# Predictions of a model fitted to DFT for real and hypothetical materials

Se2Pb(100) (Pnma)
functional: ML-r2SCAN meta-GGA
surface energy: 0.18 J/m²

Mn3VS6 (R3), (11-20) surface
functional: ML-r2SCAN meta-GGA
surface energy: 0.57 J/m²